Surrogate-model predictions for materials that may not exist (not first-principles results):

Calculations on C6H5NbO4S [P21/c] with ML-hybrid DFT (HSE06) yield an estimated energy gap of 3.04 eV.
With ML-hybrid DFT (HSE06), we obtain for Na4S8ScY3 [P4/m] an estimated energy gap of 2.97 eV.
Calculations on Ge20H18Mo8O10Ra [P-1] with ML-hybrid DFT (HSE06) yield an estimated energy gap of 1.30 eV.
With ML-hybrid DFT (HSE06), we obtain for CeN4Nb2 [Cmcm] an estimated energy gap of 0.00 eV.
Calculations on Ba16Hf3Ti12RuO48 [P1] with ML-HSEsol yield an estimated energy gap of 2.18 eV.
With ML-hybrid DFT (HSE06), we obtain for O6RuSr2Zn [Fm-3m] an estimated energy gap of 0.14 eV.
With ML-hybrid DFT (HSE06), we obtain for Ba9ScCd3GaTc6O30 [P1] an estimated energy gap of 1.30 eV.
With ML-hybrid DFT (HSE06), we obtain for B3C2In2 [R-3m] an estimated energy gap of 0.00 eV.
With ML-GW (G₀W₀@r²SCAN), we obtain for AgLaO4Ti [P4/nmm] an estimated energy gap of 3.16 eV.
Calculations on YPtSbO6 [P21/c] with ML-G0W0 with spin-orbit coupling yield an estimated energy gap of 3.71 eV.
Calculations on ordered Mg0.25Hg0.75As4 [P1] with ML-hybrid DFT (HSE06) yield an estimated energy gap of 0.83 eV.
Calculations on potassium tetraborate [I41cd] with ML-hybrid DFT (HSE06) yield an estimated energy gap of 6.95 eV.
With ML-hybrid DFT (HSE06), we obtain for CdClIO2Pb2 [P2/c] an estimated energy gap of 3.14 eV.
Calculations on BaF7Ta [P21/c] with ML-hybrid DFT (HSE06) yield an estimated energy gap of 7.98 eV.
Calculations on Ga4Li4O16Sn3Zr [P-1] with ML-hybrid DFT (HSE06) yield an estimated energy gap of 4.48 eV.
Calculations on KRbLi2U4S10 [I4/mcm] with ML-hybrid DFT (HSE06) yield an estimated energy gap of 1.95 eV.
Calculations on F9Li2SnTl3 [P-3m1] with ML-hybrid DFT (HSE06) yield an estimated energy gap of 5.33 eV.
With ML-hybrid DFT (HSE06), we obtain for La3Bi5O12 [I-43m] an estimated energy gap of 4.11 eV.
Calculations on Bi2In2Sc5 [Cmce] with ML-hybrid DFT (HSE06) yield an estimated energy gap of 0.00 eV.
With ML-hybrid DFT (HSE06), we obtain for Bi24O37 [P1] an estimated energy gap of 2.45 eV.
With ML-G0W0 with spin-orbit coupling, we obtain for CdSe3Sr2 [P-3m1] an estimated energy gap of 2.97 eV.
With ML-hybrid DFT (HSE06), we obtain for Pt2O(SO4)(TeO3) [P-1] an estimated energy gap of 2.64 eV.
With ML-hybrid DFT (HSE06), we obtain for Li3N [P6/mmm] an estimated energy gap of 1.87 eV.
Calculations on Ba2Bi2O5 [P21/m] with ML-HSEsol yield an estimated energy gap of 3.18 eV.
With ML-hybrid DFT (HSE06), we obtain for F6FrNpTl [P312] an estimated energy gap of 4.11 eV.
Calculations on BiGaO6Ta [P-31c] with ML-hybrid DFT (HSE06) yield an estimated energy gap of 0.00 eV.
With ML-hybrid DFT (HSE06), we obtain for Li2LaMnSe4 [P2/m] an estimated energy gap of 0.00 eV.
With ML-hybrid DFT (HSE06), we obtain for BiCo2O2Os [P42/mcm] an estimated energy gap of 0.00 eV.
With ML-hybrid DFT (HSE06), we obtain for Li34Na4O31Ta6 [C2/m] an estimated energy gap of 1.19 eV.
With ML-hybrid DFT (HSE06), we obtain for CoO6Sr2Ta [Imm2] an estimated energy gap of 2.96 eV.
Calculations on Cs2FH [R-3m] with ML-hybrid DFT (HSE06) yield an estimated energy gap of 4.11 eV.
With ML-hybrid DFT (HSE06), we obtain for Bi3CsHg [Cmcm] an estimated energy gap of 0.00 eV.